Estimated by a model fitted to DFT

formula  method  remark  separation work [J/m²]
monoclinic Co2Al9(001) on top of cubic BaZrO3(110)  ML-predicted r2SCAN+rVV10  this method failed a lab check: work of separation  1.57
tetragonal ThOS(001) on top of tetragonal Cu2HgSiTe4(001)  ML-predicted r2SCAN+rVV10  -  0.4
tetragonal Zr2Ni(211) on top of trigonal La2O2S(0001)  ML-predicted r2SCAN+rVV10  this method failed a lab check: work of separation  1.85
I4/mmm MoSi2(001) on Fm-3m Al(111)  ML-predicted r2SCAN+rVV10  -  2.28
cubic ZrIr3(110) on top of α2-Ti3Al(0001)  ML-predicted r2SCAN+rVV10  -  5.65
Cmcm TaB(111) on P42/nmc ZrO2(001)  ML-predicted r2SCAN+rVV10  this method failed a lab check: work of separation  2.42
P6/mmm MgB2(10-11) on Cmc21 WP2(021)  ML-predicted r2SCAN+rVV10  -  1.79
Ccce AuSn4(110) on Pm-3m ThRh3(100)  ML-predicted r2SCAN+rVV10  -  3.89